Machine-learning estimates, not calculations

compound & theory & remark & work of separation [J/m2] \\
\hline
cubic ScS(100)/orthorhombic Ti$_{6}$Ge$_{5}$(010) stack & ML-predicted r²SCAN+rVV10 & - & 1.5 \\
antifluorite Ir$_{2}$P(110)/tetragonal PrSF(001) stack & ML-predicted r²SCAN+rVV10 & this method failed a lab check: work of separation & 1.4 \\
Fm-3m DyH2(111) on Fm-3m Au(110) & ML-predicted r²SCAN+rVV10 & - & 2.5 \\
fcc Pt(110)/cubic ZrRu(110) stack & ML-predicted r²SCAN+rVV10 & - & 4.9 \\
InSe(0001) (P6$_{3}$/mmc)/tetragonal Ba$_{2}$ZnN$_{2}$(110) stack & ML-predicted r²SCAN+rVV10 & - & 0.5 \\
TiSi$_{2}$(010) (Cmcm)/rhombohedral Bi$_{2}$Se$_{3}$(0001) stack & ML-predicted r²SCAN+rVV10 & this method failed a lab check: work of separation & 1.3 \\
trigonal ZrTe$_{2}$(0001)/hexagonal NbSe$_{2}$(0001) stack & ML-predicted r²SCAN+rVV10 & - & 0.3 \\
hexagonal Tm(0001)/cubic Li$_{3}$Sb(111) stack & ML-predicted r²SCAN+rVV10 & this method failed a lab check: work of separation & 1.3 \\
cubic CdS(110)/tetragonal AlGaAs$_{2}$(112) [zincblende (110)] stack & ML-predicted r²SCAN+rVV10 & - & 1.6 \\
P42/mnm RuO2(110) on Pbcn Mo2C(111) & ML-predicted r²SCAN+rVV10 & - & 3.9 \\
Cmmm BiTi8O7(010) on P4/nmm LaCuOS(101) & ML-predicted r²SCAN+rVV10 & this method failed a lab check: work of separation & 1.4 \\
cubic TiRu(100)/β′-TaRu(110) stack & ML-predicted r²SCAN+rVV10 & - & 5.4 \\